Machine-learning estimates, not calculations

We ran surrogate HSE06 on Sn in place of one Zr atom beside N at an O site in monoclinic ZrO2 (remark: shallow levels aren't counted) and found that its transition level above valence band (+5/+4) is 0.9 eV.
When a vacancy of Al next to interstitial Na in θ-Al2O3 is calculated with ML-HSE06 (remark: shallow levels aren't counted), the ε(-1/-2) referenced to the valence band edge is 1.73 eV.